Surrogate-model predictions

[ML-estimated HSE06 hybrid DFT] monoclinic HfO2 (P21/c), Li_Hf–P_Hf: binding energy (positive if they attract) (Li_Hf(+1) + P_Hf(+1) → Li_Hf–P_Hf(+2)) = 0.83 eV